ML-r2SCAN predicts that ordered Ba<sub>0.5</sub>Sr<sub>0.5</sub>Bi<sub>2</sub>Se<sub>4</sub> in Imma has a mean lattice thermal conductivity with one isotope of each element at 300 K by the Boltzmann equation in r2SCAN of 0.72 W/(m K).
ML-r2SCAN predicts that ordered ScW<sub>0.9375</sub>Mo<sub>0.0625</sub>N<sub>3</sub> in R3 (calculated at 300 K) has an isotopically pure lattice thermal conductivity of 7.8 W/(m K).
ML-r2SCAN predicts that Li<sub>3</sub>Ca<sub>6</sub>P<sub>5</sub> in P-4m2 has a mean lattice thermal conductivity with one isotope of each element at 300 K by the Boltzmann equation in r2SCAN of 3.09 W/(m K).
ML-r2SCAN gives Ba<sub>3</sub>Pt<sub>2</sub>HfO<sub>9</sub> in P6<sub>3</sub>/mmc (calculated at 300 K) an isotopically pure lattice thermal conductivity of 4.2 W/(m K).